the CuNbO₃F(010) surface (space group P1̄, triclinic) (from the bulk band edges) was studied in ML-DFT-HSE06, where its ionisation energy equals 8.50 eV.